Output of a DFT surrogate for known or invented materials:

Q: What does ML-r2SCAN+rVV10 give for a film of In (101) on matlockite-structured BiOCl (001) (remark: this method failed a lab check)?
A: The work of separation W_sep is 0.30 J m⁻².

Task: estimate the ML-HSE06 hybrid DFT result for a sulfur dopant on a phosphorus site in MgAl3SiP5 in P1, no. 1 (remark: further charges may be stable).
Answer: acceptor level (0/1-) above Ev 2.38 eV

Q: What does ML-r2SCAN with HSE06 band edges give for V on Mg's site in CdMg3S4 in P-43m (remark: further charges may be stable)?
A: The donor level (1+/0) above Ev is 2.48 eV.

Q: What does ML-r2SCAN+rVV10 give for BL HgSeO3(H2O) (remark: this method failed a lab check)?
A: The ideal work of separation is 0.324 J m⁻².

Q: What does ML-r2SCAN with HSE06 band edges give for Se vacancy in Mg3Al2Se6 in R3 (remark: further charges may be stable)?
A: The donor level (1+/0) above Ev is 1.43 eV.

Task: estimate the ML-r2SCAN+rVV10 result for Ge6Pb3Se10S2 in Pnma.
Answer: formation energy from the elements -0.37 eV/atom

Task: estimate the ML-r2SCAN+rVV10 result for indium gallium aluminum oxide (InGa2AlO6) in Cm, no. 8 (remark: without LO-TO splitting).
Answer: ω_max(Γ) 787 1/cm

Task: estimate the ML-r2SCAN+rVV10 result for amorphous Si93Al7 oxynitride with 41% N (remark: a learned potential made the glass).
Answer: dens. 2.68 g cm⁻³

Q: What does ML-r2SCAN+rVV10 give for strontium zinc bromide (SrZnBr4) in P2_1/c, no. 14?
A: The conduction-band effective mass is 0.38 m_0.

Q: What does ML-r2SCAN meta-GGA give for yttrium iron rhodium boride (YFe2RhB2) in R-3m, no. 166?
A: The bulk modulus B is 170 GPa.

Task: estimate the ML-r2SCAN+rVV10 result for AlSnAsO4 in P21/c.
Answer: hole mass 1.37 m_0

Q: What does ML-HSE06 hybrid DFT give for NaTlBSbO6 in R3?
A: The estimated electronic band gap is 2.90 eV.